These notes report only estimates from a machine-learned model of what the named methods would give, not calculations or measurements. Some random noise has been added.

If ML-HSE06 is used for quartz-type GeO2 with one Co atom in an interstitial position sitting right next to the N-on-O substitution (remark: all defects neutral), the resulting binding energy is 4.34 eV.
Result for an extra Sc atom on the monolayer with a single Nb adatom as its nearest neighbour in monolayer WSe2, ML-HSE06 level, neutral complex binding energy: 3.23 eV.
Density functional theory with ML-HSE06 puts the pair binding strength (energy by which the neutral pair lies below its separate neutral constituents) for an extra W atom on the monolayer adjacent to one Y atom in place of a host Te atom in monolayer MoTe2 at 1.2 eV.
Result for a complex of Li at a site normally held by Te and Se on the Mo sublattice at nearest-neighbour separation in monolayer MoTe2 (remark: all defects neutral), ML-HSE06 level, defect-defect binding energy: about 2.6 eV.
The table lists the ML-HSE06 complex binding energy (sum of the two neutral formation energies minus that of the neutral pair) for the 1NN complex of Bi on the In sublattice with substitutional Hf on the In site in bixbyite In2O3 as 0.8 eV.
Density functional theory with ML-HSE06 puts the association energy (energy released on pairing, with all species neutral) for one Cl atom in place of a host Se atom and a single Na interstitial side by side in zinc-blende ZnSe at about 0.75 eV.
The table lists the ML-HSE06 defect-pair binding energy (all species neutral, positive for attraction) for interstitial F with the H interstitial as its nearest neighbour in rock-salt MgO as about 5.7 eV.
